Estimates, from a fitted model

# ML-estimated band gap [eV]
zinc cadmium selenide (Zn0.03Cd0.97Se) = 1.75
ErAgS2 = 2.50
Sc0.85Er0.15Br3 = 3.91
V0.9W0.1O2 = 0.75
KIn0.9Fe0.1O2 (R-3m) = 2.87
BiTeBr0.6I0.4 = 0.50
Li2ZnSi0.75Ge0.25S4 = 3.55
cesium mercury oxide (Cs2Hg3O4) = 2.69
B0.5Al0.5N = 6.08
Er2GaSbS7 = 2.15
strontium gallium hydride (SrGaH5) = 4.20
AlV(MoS4)2 = 0.73
EuTa2P2O11 = 3.05
Ca0.99Ba0.01ZnSO = 3.98
Mn5Te4Br2O12 = 3.21
HgInSbSe = 0.20
K3Zn2As11P12 = 1.54
potassium rubidium thallium sulfide (K0.94Rb0.06TlS2) = 2.24
sodium calcium bromide (Na3CaBr5) = 6.36
copper titanium oxide (CuTi6O13) = 2.42
scandium neodymium niobium oxide (Sc0.9Nd0.1NbO4) (P2/c, no. 13) = 4.68
CuBAsO5 = 3.22
mercury zinc telluride (Hg0.36Zn0.64Te) = 0.97
LiBiSe2 = 0.21
niobium copper silver selenide (NbCu0.75Ag2.25Se4) = 2.00
cobalt tin oxide (CoSn3O6) = 2.14
strontium europium zinc antimonide (Sr0.05Eu0.95Zn2Sb2) = 0.45
barium calcium nitride (Ba2.7Ca0.3N2) = 1.16
lanthanum beryllium phosphide (LaBe3P3) = 0.45
Os7IrO16 = 0.72
La3CuSiSe7 = 2.14
CdSrPO4F = 5.13